Estimates, from a fitted model

Each compound, then its ML-estimated highest optical phonon frequency [cm-1]
magnesium fluoride (MgF): 384
P2 Ru2 V1: 487
Co2 F26 Ge3 K10: 596
BaCa(MoO4)2: 908
K1 O9 Si3 Ta1: 1161
Ag1 C1 O1 S1: 1701
Ca2 Cl1 Na1 O6: 980
tantalum zinc oxide (Ta₂Zn₄O₉): 811
lutetium aluminum copper sulfide (Lu₉Al₂Cu₂S₁₆): 443
Er₂Ge₄Al₀.₀₄Rh₀.₉₆: 273
barium zinc vanadium oxide (BaZnV₂O₇): 965
potassium vanadium selenide (K₃VSe₄): 374
Mg₂As₁.₉P₀.₁O₇: 1060
lithium silver nitride (LiAgN₂): 1353
Cu1 Ge2 O7 Sr2: 886
Al2 Ba2 Mo1 Ni1 O9: 968
dysprosium cobalt sulfide (Dy₂CoS₈): 467
Cs2 Fe1 O2: 574
SrFe2Ge2: 269
Cs2GaF5: 564
P-31m SnSiTe3: 478
La2 O2 S3 Ti1: 578
HfZnN2: 695
Sr₂CuCr₀.₉Li₀.₁O₆: 807
technetium antimonide (Tc₂Sb₃): 261
Ag2 C2 Ca1 O6: 1480
P2S: 560
tin gallium selenide (SnGaSe₄): 276
B1 Lu1 S3: 865
CuSn(SO4)2: 1232
Yb3Nd3Ge2Se11: 224
lutetium ruthenium oxide (LuRu₃O): 446